Estimates, from a fitted model

ML-estimated atomic volume [Å^3]
Ag6Te4Mo3O20 = 14.5
CoGe5N2H5S2 = 15.3
K8CaV2Cu2O12 = 17.1
CdRe3N = 13.7
Na2TaF6 = 14.1
GeMoRh = 14.4
P-1 CdSeAs2O7 = 14.0
BaCeF4 = 17.4
Cc TiPH5C2O3 = 10.7
H3AgSe2 = 17.1
Li2NaFeF6 = 11.2
P2_1 C6Cs3O5N2Cl = 19.6
KEuTe2 = 37
Cs3Mn4V12O36 = 15.4
YFe6In6 = 17.6
Sm6S4BrN3 = 22